ML estimates for known or invented materials (not calculations):

Formula & Functional & Remark & Result \\
\hline
melt-quenched amorphous Sc$_2$O$_3$-SiO$_2$-Al$_2$O$_3$-La$_2$O$_3$ (37.9 mol% Sc$_2$O$_3$, 19.4 mol% Al$_2$O$_3$ and 4 mol% La$_2$O$_3$, balance SiO$_2$) & ML-DFT (r2SCAN) & a learned potential made the glass & predicted band gap including tail states 4.23 eV \\
melt-quenched amorphous Ge$_{52}$Se$_{22}$S$_{14}$Sb$_{12}$ & ML-r2SCAN+D3 & a learned potential made the glass & predicted electronic gap not counting tail states 1.24 eV \\
melt-quenched amorphous Si$_{0.87}$Ta$_{0.07}$Ti$_{0.06}$O$_{1.53}$N$_{0.34}$ & ML-DFT (r2SCAN) & a learned potential made the glass & predicted band gap including tail states 2.41 eV \\
amorphous As69Ta31 oxynitride with 23% N & ML-DFT (r2SCAN) & a learned potential made the glass & predicted band gap including tail states 2.47 eV \\
melt-quenched amorphous Al$_2$O$_3$/Y$_2$O$_3$-doped SiO$_2$ (16.7 mol% Al$_2$O$_3$ and 6.8 mol% Y$_2$O$_3$) & ML-hybrid DFT (HSE06) & a learned potential made the glass & predicted band gap including tail states 5.84 eV \\
amorphous Si53Y34La13 oxide & ML-hybrid DFT (HSE06) & a learned potential made the glass & predicted band gap including tail states 5.76 eV \\
amorphous As17Te69Sb14 & ML-hybrid DFT (HSE06) & a learned potential made the glass & predicted electronic gap not counting tail states 1.16 eV \\
melt-quenched amorphous As$_{52}$Te$_{34}$Si$_{14}$ & ML-r2SCAN+D3 & a learned potential made the glass & predicted electronic gap not counting tail states 1.21 eV \\
melt-quenched amorphous Si$_{0.76}$Y$_{0.24}$O$_{1.61}$N$_{0.18}$ & ML-DFT (r2SCAN) & a learned potential made the glass & predicted band gap including tail states 4.05 eV \\
melt-quenched amorphous Se$_{52}$Ge$_{22}$Ga$_{15}$Si$_{11}$ & ML-hybrid DFT (HSE06) & a learned potential made the glass & predicted electronic gap not counting tail states 2.12 eV \\
amorphous Al48Si39Y13 oxide & ML-hybrid DFT (HSE06) & a learned potential made the glass & predicted band gap including tail states 5.62 eV \\
melt-quenched amorphous La$_{0.54}$Si$_{0.46}$O$_{1.51}$N$_{0.15}$ & ML-DFT (r2SCAN) & a learned potential made the glass & predicted band gap including tail states 3.84 eV \\
melt-quenched amorphous S$_{51}$Ge$_{32}$As$_{17}$ & ML-hybrid DFT (HSE06) & a learned potential made the glass & predicted electronic gap not counting tail states 2.34 eV \\
melt-quenched amorphous Si$_{0.91}$Ta$_{0.09}$O$_{1.7}$N$_{0.23}$ & ML-hybrid DFT (HSE06) & a learned potential made the glass & predicted band gap including tail states 4.09 eV \\
amorphous Sb85Th15 oxynitride with 30% N & ML-hybrid DFT (HSE06) & a learned potential made the glass & predicted band gap including tail states 2.75 eV \\
melt-quenched amorphous Se$_{35}$Sb$_{29}$Ge$_{21}$S$_{15}$ & ML-r2SCAN+D3 & a learned potential made the glass & predicted electronic gap not counting tail states 1.39 eV \\
melt-quenched amorphous Si$_{0.95}$Sr$_{0.05}$O$_{1.21}$N$_{0.49}$ & ML-DFT (r2SCAN) & a learned potential made the glass & predicted band gap including tail states 3.58 eV \\
melt-quenched amorphous Al$_{0.67}$Mg$_{0.22}$Sr$_{0.11}$O$_{0.91}$N$_{0.29}$ & ML-DFT (r2SCAN) & a learned potential made the glass & predicted band gap including tail states 2.86 eV \\
melt-quenched amorphous Ge$_{32}$Se$_{31}$S$_{23}$In$_{14}$ & ML-r2SCAN+D3 & a learned potential made the glass & predicted electronic gap not counting tail states 1.63 eV \\
melt-quenched amorphous Se$_{82}$Si$_{12}$Ga$_6$ & ML-r2SCAN+D3 & a learned potential made the glass & predicted electronic gap not counting tail states 1.62 eV \\
amorphous Si17Ge16Te55Se12 & ML-r2SCAN+D3 & a learned potential made the glass & predicted electronic gap not counting tail states 1.17 eV \\
melt-quenched amorphous Te$_{76}$Ga$_{15}$Si$_9$ & ML-r2SCAN+D3 & a learned potential made the glass & predicted electronic gap not counting tail states 1.02 eV \\
melt-quenched amorphous Sb$_{0.3}$S$_{0.7}$ & ML-hybrid DFT (HSE06) & a learned potential made the glass & predicted electronic gap not counting tail states 1.93 eV \\
melt-quenched amorphous Al$_2$O$_3$-SiO$_2$-Y$_2$O$_3$-TiO$_2$ (32.6 mol% Al$_2$O$_3$, 12.3 mol% Y$_2$O$_3$ and 7.2 mol% TiO$_2$, balance SiO$_2$) & ML-DFT (r2SCAN) & a learned potential made the glass & predicted band gap including tail states 3.54 eV \\
melt-quenched amorphous S$_{62}$Sb$_{21}$As$_{17}$ & ML-r2SCAN+D3 & a learned potential made the glass & predicted electronic gap not counting tail states 1.86 eV \\
melt-quenched amorphous Al$_2$O$_3$/TiO$_2$-doped SiO$_2$ (13 mol% Al$_2$O$_3$ and 9 mol% TiO$_2$) & ML-hybrid DFT (HSE06) & a learned potential made the glass & predicted band gap including tail states 4.69 eV \\
melt-quenched amorphous SiO$_2$-Al$_2$O$_3$-Y$_2$O$_3$ (17.2 mol% Al$_2$O$_3$ and 15.2 mol% Y$_2$O$_3$, balance SiO$_2$) & ML-DFT (r2SCAN) & a learned potential made the glass & predicted band gap including tail states 4.64 eV \\
melt-quenched amorphous Al$_2$O$_3$/Ta$_2$O$_5$-doped SiO$_2$ (3.7 mol% Al$_2$O$_3$ and 3.2 mol% Ta$_2$O$_5$) & ML-hybrid DFT (HSE06) & a learned potential made the glass & predicted band gap including tail states 5.65 eV \\
melt-quenched amorphous Te$_{56}$Ge$_{44}$ & ML-hybrid DFT (HSE06) & a learned potential made the glass & predicted electronic gap not counting tail states 1.20 eV \\
amorphous La65Si35 oxide & ML-hybrid DFT (HSE06) & a learned potential made the glass & predicted band gap including tail states 5.43 eV \\
melt-quenched amorphous Te$_{77}$As$_{16}$Ge$_7$ & ML-r2SCAN+D3 & a learned potential made the glass & predicted electronic gap not counting tail states 0.93 eV \\
melt-quenched amorphous As$_{64}$Se$_{36}$ & ML-r2SCAN+D3 & a learned potential made the glass & predicted electronic gap not counting tail states 1.48 eV \\